A fitted model's guesses for materials that may not exist (not simulated directly)

We ran ML-r2SCAN meta-GGA on Mg4Pa2V3Ni27 [P21/m] (remark: without LO-TO splitting) and found that its top optical phonon is 350 cm⁻¹. We ran ML-r2SCAN meta-GGA on Sc3Sn2Ge4As15Pt3 [P3m1] (remark: without LO-TO splitting) and found that its top optical phonon is 316 cm⁻¹. We ran ML-r²SCAN+U on ZrTiVO6 [Ama2] (remark: without LO-TO splitting) and found that its top optical phonon is 813 cm⁻¹. We ran ML-r²SCAN+U on CaCuGe2O6 [C2/c] (remark: without LO-TO splitting) and found that its top optical phonon is 851 cm⁻¹. We ran ML-r²SCAN+U on Ra3Mn2O6 [I4/mmm] (remark: without LO-TO splitting) and found that its top optical phonon is 478 cm⁻¹. We ran ML-r2SCAN meta-GGA on Cu2V2Te3 [P63/mmc] (remark: without LO-TO splitting) and found that its top optical phonon is 245 cm⁻¹. We ran ML-r2SCAN meta-GGA on Na3IrO3 [I-43m] (remark: without LO-TO splitting) and found that its top optical phonon is 705 cm⁻¹. When Li2B2Se5 [Cmcm] is calculated with ML-r2SCAN meta-GGA (remark: without LO-TO splitting), the top optical phonon is 778 cm⁻¹.